Estimated by a model fitted to DFT

Crystal; Functional; Remark; Work of interfacial separation [J m⁻²]
HfSi2(021) [Cmcm]/PdCoO2(01-12) [R-3m] interface; ML-r2SCAN+rVV10; -; 2.4
HoRh(110) [Pm-3m]/Pd(111) [Fm-3m] interface; ML-r2SCAN+rVV10; -; 3.8
NbGe2(0001) [P6222]/Ti2O(0001) [P-3m1] interface; ML-r2SCAN+rVV10; -; 4.7
K(110) [Im-3m]/Nb21S8(110) [I4/m] interface; ML-r2SCAN+rVV10; -; 0.8
TiS3(101) [P21/m]/SrTe(100) [Fm-3m] interface; ML-r2SCAN+rVV10; -; 0.4
P4/mbm Hf3Si2(100) on P63/mmc Tm(0001); ML-r2SCAN+rVV10; -; 3
BiSe2(100) [C2/m]/K2MgH4(001) [I4/mmm] interface; ML-r2SCAN+rVV10; -; 0.4
Rh(110) [Fm-3m]/Rb2S(111) [Fm-3m] interface; ML-r2SCAN+rVV10; this method failed a lab check: work of separation; 0.9
RuSb2(110) [Pnnm]/KMgF3(110) [Pm-3m] interface; ML-r2SCAN+rVV10; -; 0.4
LuS(100) [Fm-3m]/PdCoO2(0001) [R-3m] interface; ML-r2SCAN+rVV10; -; 4.9
Er(10-10) [P63/mmc]/TlF(100) [Pbcm] interface; ML-r2SCAN+rVV10; this method failed a lab check: work of separation; 1.3
BaAg2(011) [Imma]/VB2(10-12) [P6/mmm] interface; ML-r2SCAN+rVV10; -; 2
TaB(111) [Cmcm]/PtCoO2(01-12) [R-3m] interface; ML-r2SCAN+rVV10; -; 3.3
LaMg3(111) [Fm-3m]/NiTiO3(0001) [R-3] interface; ML-r2SCAN+rVV10; this method failed a lab check: work of separation; 2.9
R-3m B6O(01-12) on Fd-3m La2Sn2O7(100); ML-r2SCAN+rVV10; -; 1.9
I-4 Cu2ZnSnSe4(001) on P-3m1 La2O2Se(01-11); ML-r2SCAN+rVV10; -; 0.9
Cr3Si(100) [Pm-3n]/Mo2GaC(10-10) [P63/mmc] interface; ML-r2SCAN+rVV10; -; 3.3
Pd3Sn(100) [Pm-3m]/NbAs(001) [I41md] interface; ML-r2SCAN+rVV10; -; 4.4
YNi2(110) [Fd-3m]/Sr2Nb5O9(001) [P4/mmm] interface; ML-r2SCAN+rVV10; -; 2.6
R-3m PtCoO2(0001) on Cmcm NiB(010); ML-r2SCAN+rVV10; -; 4.8
Hf(0001) [P63/mmc]/PtAl(111) [P213] interface; ML-r2SCAN+rVV10; -; 4.5
TiSi(210) [Pnma]/In(110) [I4/mmm] interface; ML-r2SCAN+rVV10; -; 1.5
BaNbO3(100) [Pm-3m]/ZrGe2(010) [Cmcm] interface; ML-r2SCAN+rVV10; -; 2.2
HoTe(100) [Fm-3m]/V2GaC(10-10) [P63/mmc] interface; ML-r2SCAN+rVV10; -; 1.3